# Estimates from a network trained on simulations for known or invented materials (not first-principles results)

ML-r2SCAN+rVV10 gives Ba2MgTi15Bi12 in P-3m1 an estimated bandgap of 0.00 eV.
ML-r²SCAN predicts that monoclinic Sm2GdY3S4O8 in C2/c, no. 15 has an εs of 16.0.